Approximate values from a learned model for real and hypothetical materials (not calculations):

formula	symmetry	system	theory	remark	energy of formation for net charge -1 with the electron chemical potential at the VBM [eV]
ordered Mg₀.₅Cd₀.₅Te	Pmc2₁, orthorhombic	lithium dopant on a magnesium site (LiMg), defect formation energy minimized over growth conditions	ML-r²SCAN+rVV10 with HSE06 band edges	further charges may be stable	1.4
La₂Zr₂O₇ (lanthanum zirconate)	C2/m, monoclinic	aluminum dopant on a zirconium site (AlZr), defect formation energy minimized over growth conditions	ML-r²SCAN with HSE06 band edges	further charges may be stable	3.5
SnS₂ (tin disulfide)	C2/m, monoclinic	sulfur vacancy defect (VS), defect formation energy minimized over growth conditions	ML-r²SCAN+rVV10 with HSE06 band edges	further charges may be stable	3.4
Y₃Cu₃Sb₄	I4̄3d, cubic	tin dopant on an antimony site (SnSb), defect formation energy minimized over growth conditions	ML-r²SCAN with HSE06 band edges	further charges may be stable	1.0